Surrogate-model predictions for possibly hypothetical materials (not first-principles results).

[ML-r2SCAN with HSE06 band edges] TiB2 on 6H-SiC(000-1) (remark: this method failed a lab check): n-type barrier height = 0.2 eV
[ML-r2SCAN+rVV10] tetragonal La₁₂Tl₄FeCo(116) in I-4m2: surface energy σ = 1.0 J m-2
[ML-r2SCAN+U] monoclinic CdFe₂Mo₂O₁₀ in P2₁/c: elastic shear modulus = 33 GPa
[ML-r²SCAN] triclinic GePb₂Se₄S₂Cl₃ in P-1: elastic shear modulus = 8 GPa
[ML-PBEsol] Mg3Hf3Pd4 in P4/mmm: estimated electronic band gap = 0.0 eV
[ML-r²SCAN] Mg3Ti5 in Pmm2: ΔEf = 0.1 eV per atom
[ML-r²SCAN] LaAl/a-ZrO₂ (remark: a learned potential made the glass): work of separation with slabs frozen at the interface geometry = 3.2 J m-2
[ML-r²SCAN] amorphous TeMgLaON (25.7 at.% Te, 7.8 at.% Mg, 7.3 at.% La, 37.3 at.% O and 21.9 at.% N) (remark: a learned potential made the glass): estimated band gap (tail states included) = 2.0 eV
[ML-r²SCAN] tetragonal calcium titanium trioxide in I4/mcm, neutral Ti-site vacancy, Ti-rich chemical potentials: formation energy E_f = 14.5 eV
[ML-r²SCAN] GdNiIO6 in P312: hole effective mass = 9 m_e
[ML-r²SCAN] monoclinic Sr₃B₆O₁₁F₂ in P2₁: ε_inf = 2.6
[ML-HSE06 with spin–orbit coupling] interface of In₀.₃₁₂₅Al₀.₁₈₇₅Ga₀.₅As₀.₆₂₅P₀.₃₇₅ with InₓAl₁₋ₓAs (x = 0.6875), pseudomorphic on InP(110) (remark: this method failed a lab check): valence band offset ΔEv (positive if lower in In₀.₆₈₇₅Al₀.₃₁₂₅As) = 0.0 eV
[ML-r²SCAN] monoclinic Dy(OH)₂Cl in P2₁/m: static εr = 10
[ML-r2SCAN+U] orthorhombic NiCuO₂ in Cmcm: elastic shear modulus = 62 GPa
[ML-G0W0 with spin-orbit coupling] tetragonal CuBeP in P4/nmm: estimated electronic band gap = 0.7 eV
[ML-r²SCAN] L21 Ti₂MnAl: αV/3 at room temperature = 8 ×10⁻⁶ K⁻¹